Formula, Symmetry, Functional, Remark, Estimated band gap [eV]
Ba2HfGe2O8, P3121, ML-DD-r²SCANH with spin-orbit coupling, -, 7.2
Dy3 Ga3 In2 O12, "P1, #1", ML-HSE06, 4f levels left out, 4.5